non-crystalline Zr₀.₅₃Ga₀.₁₉Lu₀.₁₈Ta₀.₁O₁.₈₆₅ by ML-r²SCAN+rVV10 (remark: a learned potential made the glass) => mass density 6.5 g/cm^3
Li7SbSe2 (I4/mmm), (103) surface by ML-r2SCAN meta-GGA => E_surf 0.4 J m-2
BaEr2S4 (Pnma) by ML-r2SCAN meta-GGA (remark: 4f levels left out) => estimated E_gap 2.1 eV
Cu1 Nb2 Ta2 Te10 (P4/mmm) by ML-HSEsol => formation enthalpy -0.4 eV/atom
Cu2 Hf1 Na2 S4 (0 0 1) surface (C2/m), from the bulk band edges by ML-HSE06 hybrid DFT => ionization energy 3.0 eV
Hf3 N1 Sc1 (1 1 0) surface (Pmn2₁) by ML-r2SCAN meta-GGA => work function Φ 3.5 eV
InₓAl₁₋ₓP (x = 0.875)/GaAs₁₋ₓSbₓ (x = 0.875) heterojunction on a (110) InSb substrate by ML-HSE06 + SOC (remark: this method failed a lab check) => valence band lineup (In₀.₈₇₅Al₀.₁₂₅P measured from GaAs₀.₁₂₅Sb₀.₈₇₅) -0.6 eV
Co(0001)/single-layer PdS₂ by ML-r²SCAN+rVV10 => unrelaxed separation energy per unit area 2.2 J m-2